Every entry in this file is a machine-learned estimate of what the listed functional would return, not a calculated or measured result. Some random noise has been added.

For P on the Ge sublattice with the Al-on-Ge substitution as its nearest neighbour in germanium, we find the ML-estimated HSE06 neutral-state binding energy to be 1.48 eV.
With exchange and correlation described by ML-estimated r2SCAN, the segregation energy per dopant atom for an extra S atom between lattice sites placed at the TaRh3 (relaxed from COD 1537859)-on-Si(110) interface (remark: an idealized interface) is -0.9 eV.
The neutral binding energy (referenced to the two isolated neutral defects, positive if pairing is favoured) obtained with ML-estimated HSE06 for one Cu atom in place of a host Ga atom immediately neighbouring N substituting for As in GaAs is 0.2 eV.
For the impurity-modified work of separation for the NiAl(110)/anti-rutile-type Ti2N(110) interface after the addition of a sheet density of 4.8e14 H atoms per cm² (remark: not checked against measurements), the ML-estimated r2SCAN value is 1.5 J/m2.
The ML-estimated r2SCAN dopant segregation energy (positive if the dopant prefers the semiconductor interior to every interface site) for the S_i defect at the junction of TaC and Si(110) (remark: an idealized interface) is about -2.5 eV.
According to ML-estimated HSE06, the binding energy (drop in energy from two distant neutral defects to one neutral pair) for SiGe (F-43m) with a single Li interstitial sitting right next to B at an interstitial site equals 1.3 eV.
[ML-estimated r2SCAN] The best-site segregation energy for the N_i defect placed at the PtGe (MnP type)-on-Si(001) interface (remark: an idealized interface) is about -2.2 eV.
In the ML-estimated HSE06 description of a vacant site bordered by two Sb in substitutional positions in Si with one C atom in an interstitial position attached, the interstitial detachment energy (cost of moving the added interstitial far from the cluster, all species neutral) is 3.9 eV.
Entry for a single Cl interstitial at the interface that Si(110) forms with Ni3Ge (Cu3Au type) (remark: an idealized interface): ML-estimated r2SCAN best-site segregation energy = -1.6 eV.
The relaxed work of separation (impurity left on the energetically preferred surface) obtained with ML-estimated r2SCAN for the interface between Re(0001) and wurtzite-type AlN(11-20) containing O at an areal density of 7.5 nm^-2 (remark: not checked against measurements) is 1.3 J/m2.
Checked the ML-estimated HSE06 neutral-state binding energy for substitutional vanadium on the Ge site and Be at a site normally held by Si side by side in SiGe, ordered as zinc blende (the real alloy is random) and got about 1.17 eV.
The value we adopt for the ML-estimated HSE06 incremental interstitial binding energy of an extra O atom between lattice sites trapped by the SbV complex in silicon (remark: all defects neutral) is 2.3 eV.
For the dopant segregation energy of Pt2Si on Si(110) with Ga on the Si sublattice at the interface (remark: an idealized interface), ML-estimated r2SCAN yields -0.66 eV.
Here the pair dissociation energy (energy needed to split the neutral pair into isolated neutral defects) for the 1NN complex of interstitial Pt with Cl occupying one O site in Cu2O is given by ML-estimated HSE06 as 1.8 eV.
Question: For an overlayer of W(110) on Mo-ended Mo2B(001) (CuAl2 structure) with 1.3e15 P atoms per square centimetre at the buried interface (remark: this method has passed no lab check, and failed one on pairs that react), what is the relaxed adhesion energy (work per area to split the interface, minimized over which surface keeps the impurity) in ML-estimated r2SCAN+rVV10? Answer: 3.5 J/m².
The ML-estimated HSE06 functional places the neutral-pair binding energy (positive when the pair is more stable than its separate neutral parts) for the first-neighbour pair formed by Pt substituting for Si and one Ba atom in place of a host Si atom in silicon at 1.15 eV.
Based on ML-estimated r2SCAN, the separation energy per unit area (after relaxation, impurity kept on the side that minimizes the energy) for the Sn(100)/MoSi-ended Mo3Si(001) (A15 structure) junction incorporating 2.1 Mg atoms per square nanometre (remark: not checked against measurements) is estimated at 1.7 J/m².
